# A fitted model's guesses (not simulated directly)

formula, symmetry, case, theory, electron affinity (EA) [eV]
CdFe3(CO3)4, P1, "(1-10) surface, from the bulk band edges", ML-r²SCAN, 2.9